- As2SeTeY4 [#10]: ML-r²SCAN+rVV10 resistivity times mean free path 21.4 ×10⁻¹⁶ Ω m²
- La2Rh2Sb [#127]: ML-r²SCAN resistivity times mean free path 18.7 ×10⁻¹⁶ Ω m²
- Ag2Cu9Y [#166]: ML-r²SCAN resistivity times mean free path 13.3 ×10⁻¹⁶ Ω m²
- Fe14GePt [#65]: ML-r²SCAN resistivity times mean free path 12.8 ×10⁻¹⁶ Ω m²
- Ca4NbMn [P4/mmm]: ML-r²SCAN resistivity times mean free path 31.3 ×10⁻¹⁶ Ω m²
- MoPd5Au4 [P4/mmm]: ML-r²SCAN resistivity times mean free path 10.3 ×10⁻¹⁶ Ω m²
- Al8BiCu2 [#12]: ML-r²SCAN resistivity times mean free path 12.5 ×10⁻¹⁶ Ω m²
- Yb5Zr4Fe5W6O40 [P2/c]: ML-r²SCAN resistivity times mean free path 231 ×10⁻¹⁶ Ω m²